# Output of a DFT surrogate for real and hypothetical materials (not simulated directly)

Mg3Ag4Rh2Au4 in No. 59; ML-r2SCAN; shear elastic modulus 39.4 GPa
Zr4TiW3 in No. 71; ML-r2SCAN+rVV10; shear elastic modulus 46.8 GPa